an ML model of a dielectric-dependent hybrid with spin–orbit coupling gives β-Al0.5Ga1.5O3/β-AlIn0.5Ga0.5O3 on β-Al0.75Ga1.25O3(010) (remark: this method failed a lab check) a ΔE_v (β-Al0.5Ga1.5O3 relative to β-AlIn0.5Ga0.5O3) of 0.06 eV.
ML-r²SCAN+rVV10 predicts that SrY3Si4 (Pmmn) has a bulk modulus B of 77 GPa.
ML-r²SCAN+rVV10 gives (SbO2)2(Se3O10) (P4/mbm, no. 127) an estimated band gap of 2.12 eV.
ML-r²SCAN+rVV10 predicts that monoclinic Bi2In4S9 (001) with a cubic Li2Se (111) overlayer (remark: this method failed a lab check) has an ideal work of separation (W_sep) of 0.55 J/m².
ML-r²SCAN gives AuSrTe (P4/nmm, no. 129) a bulk modulus B of 44.1 GPa.
ML-r²SCAN+rVV10 gives Ag5Hg14P16I12Br (C2/m, no. 12) a hole mass of 0.96 m₀.
ML-GW (G0W0 from r²SCAN) gives Li16SnZr7Se16S8 (P2_1/c, no. 14) an estimated band gap of 2.02 eV.
ML-HSE gives the (010) surface of C8H14CoO12 (P-1) (from the bulk band edges) an ionization potential of 6.13 eV.
ML-HSE gives the (101) facet of SrIn2ZrN4 (I-42m, no. 121) (from the bulk band edges) an ionization potential of 3.74 eV.
ML-r²SCAN+rVV10 with HSE06 band edges gives Tl (0001)/CaWO4 (001) an n-type Schottky barrier of 0.81 eV.
ML-r²SCAN gives Na2Ag4Se3 (Pm, no. 6) an estimated band gap of 0.14 eV.
ML-r²SCAN predicts that RbS4 (P2_1/c, no. 14) has an ε_∞ (r2SCAN) of 4.13.
ML-r²SCAN and r²SCAN+rVV10 gives Na2ZnI4 (Pnma, no. 62) a low-frequency dielectric constant of 5.77.
ML-r²SCAN with HSE06 band edges predicts that an I-for-O substitution (I_O) in Sc2O3 (Pbcn, no. 60) (at the chemical potential limit most favorable to the defect) (remark: further charges may be stable) has a ΔH_f (E_F = E_VBM + E_g/2) of 2.44 eV.
ML-r²SCAN+rVV10 gives orthorhombic CrSBr (001) with a rhombohedral La4Ti3O12 (0001) overlayer (remark: this method failed a lab check) an ideal work of separation (W_sep) of 0.33 J/m².
ML-r²SCAN+rVV10 predicts that Re (0001)/CaWO4 (112) (remark: this method failed a lab check) has a separation work of 1.00 J/m².
ML-r²SCAN gives Al4GeO8 (P-4m2, no. 115) (remark: without LO-TO splitting) a highest-frequency Γ mode without LO–TO splitting of 886 cm⁻¹.
ML-r²SCAN+U predicts that BaP2O4 (Pmmn) (remark: without LO-TO splitting) has a highest-frequency Γ mode without LO–TO splitting of 1068 cm⁻¹.
ML-HSE gives the (012) surface of SbN2F3 (P21/m) (from the bulk band edges) an ionization potential of 8.61 eV.
ML-HSE gives Bi2InCrS6 (P21/c) an ε_inf of 10.2.
ML-r²SCAN predicts that RbPbF (Pnma, no. 62) has an estimated band gap of 0.31 eV.
ML-r²SCAN predicts that a LaSn/a-Al2O3 stack, interfacial oxygen 2 nm⁻² (remark: a learned potential made the glass; this method failed a lab check) has a Φ_m,eff of 3.43 eV.
ML-r²SCAN+rVV10 gives Ru4GaGe3 (Im-3m, no. 229) an estimated band gap of 0.00 eV.
ML-r²SCAN gives the (0001) facet of Sr2Ca3V3O13 (P-6, no. 174) an E_surf of 0.74 J/m².
ML-r²SCAN+rVV10 predicts that KBaPSe4 (Pnma) has a m_e* of 0.62 m₀.
ML-r²SCAN+rVV10 predicts that Mg26BeO27 (Fm-3m, no. 225) (remark: without LO-TO splitting) has a highest-frequency Γ mode without LO–TO splitting of 669 cm⁻¹.
ML-r²SCAN gives LiY3S4 (Cmmm, no. 65) a resistivity ρ at 300 K of 28.9 uOhm cm.
ML-r²SCAN+U, with HSE06's ε∞ gives FeLa2O4 (I-42d, no. 122) a low-frequency dielectric constant of 30.0.
ML-r²SCAN+rVV10 with HSE06 band edges gives tetragonal Cs2HgO2 (101) on top of cubic PbSe (100) a ΔE_v (Cs2HgO2 relative to PbSe) of -1.46 eV.
ML-r²SCAN+rVV10 with HSE06 band edges gives a H interstitial (H_i) in BaBi2O4 (C2/m, no. 12) (at the chemical potential limit most favorable to the defect) (remark: further charges may be stable) a ΔH_f (E_F = E_VBM + E_g/2) of 0.08 eV.
ML-r²SCAN predicts that CeThBe4Si4 (P4/mmm) has a resistivity ρ at 300 K of 25.6 uOhm cm.
ML-r²SCAN+rVV10 predicts that AlSiSnOxNy glass (Al:Si:Sn = 68:23:9, O:N = 77:23) (remark: a learned potential made the glass) has a volumetric mass density of 3.47 g/cm³.